Neural-network predictions for possibly hypothetical materials:

Task: estimate the ML-r2SCAN+rVV10 with HSE06 band edges result for F-43m ErAuSn(100) on Ia-3 Dy2O3(110) (remark: 4f levels left out).
Answer: valence band offset Ev(ErAuSn) − Ev(Dy₂O₃) 4.03 eV

Task: estimate the ML-r2SCAN meta-GGA result for Sn₃Ba on an amorphous Al₂O₃ substrate (remark: a learned potential made the glass).
Answer: unrelaxed work of adhesion 1.09 J/m^2

Task: estimate the ML-r2SCAN with HSE06's shift result for amorphous ZnGeWOx (Zn:Ge:W = 66:17:17) (remark: a learned potential made the glass; this method failed a lab check).
Answer: predicted Tauc gap 3.75 eV

Q: What does ML-r2SCAN+rVV10 give for I-42m Cu2ZnGeS4(110) on P-3m1 HfS2(0001) (remark: this method failed a lab check)?
A: The ideal work of separation (W_sep) is 0.26 J/m^2.